We take the ML-estimated Debye temperature of Si0.8In0.2Te to be 190 kelvins.
We note that lanthanum neodymium boride (La0.2Nd0.8B6) has an ML-estimated thermal conductivity of 230 W m⁻¹ K⁻¹.
barium palladium germanide (BaPdGe) (ML-estimated Debye θ: 160 K)
Slide 4: FeIn2S3.8Te0.2 at a glance
ML-estimated band gap E_g: 1.2 eV
So the ML-estimated θ_D of the Mg-Pt-Re compound Mg4Pt7Re6 is 293 K.
KNb2AsO8 has a room-temperature ML-estimated volume per atom of 15.2 Å³ per atom.
Hf3Sb4S3 (ML-estimated lattice component of the thermal conductivity: 4.6 W/(m K))
It is well established that the ML-estimated volume per atom of Gd3TaSe3O4 is 18.33 Å³.